Output of a DFT surrogate for materials that may not exist (not calculations)

ML-r2SCAN run on PdNi2Mg6 (space group C2/m), neutral vacancy on the palladium sublattice (V(Pd)), Pd-rich finished: formation energy = 2.04 eV
ML-r2SCAN run on NbV7Ni24O40 (space group P-1), neutral O vacancy, O-rich finished: formation energy = 4.28 eV
ML-r2SCAN run on In8BiAs7 (space group F-43m), neutral As vacancy, As-rich finished: formation energy = 2.34 eV
ML-r2SCAN run on CoAl3ZrLa2 (space group Pnma), neutral vacancy on the cobalt sublattice (V(Co)), Co-rich finished: formation energy = 1.00 eV
ML-r2SCAN+rVV10 run on Sr3HfO5 (space group P4/mbm), neutral O vacancy, O-rich finished: formation energy = 6.50 eV
ML-r2SCAN run on Zn7AuCu2 (space group P-4m2), neutral vacancy on the copper sublattice (V(Cu)), Cu-rich finished: formation energy = 0.38 eV
ML-r2SCAN run on Sn20Al3As6 (space group Fm-3m), neutral Sn vacancy, Sn-rich finished: formation energy = 0.40 eV
ML-r2SCAN+D4 run on Bi4GeS7 (space group P-3m1), neutral vacancy on the sulfur sublattice (V(S)), S-rich finished: formation energy = 1.57 eV